Estimates, from a fitted model

# ML-estimated bandgap [eV]; ML-estimated total thermal conductivity [W m⁻¹ K⁻¹]
Li₅.₄H₀.₆Hf₂O₇ (C2/c) | 5.5, 2.8
BiSc₂KO₆ | 3.0, 4.0
PbRb₄I₆ (R-3c) | 3.2, 0.37
Mg₀.₅₆Mn₀.₄₄GeN₂ | 2.9, 12
CaGa2B2S7 | 3.5, 1.7
Na₀.₇Co₀.₇Ag₀.₃O₂ | 1.2, 2.9
Ba3La2P4O16 | 7.3, 2.2
FeGa2.47Al0.53 | 0.35, 4.1
Lu2CdSe0.25S3.75 | 2.5, 2.8
Al1.92In0.08HgSe4 | 2.4, 1.1
RhSe0.04O0.96S | 1.0, 6.9
N₃Sn | 2.6, 14
TlSmCsSbTe₅ | 0.75, 0.39
Tb₆.₉₉Gd₀.₀₁RhBr₁₂ | 0.74, 0.66
Ce₀.₉₆Ho₀.₀₄O₂ | 3.2, 10
Zn₄P₂O₉ | 5.4, 3.2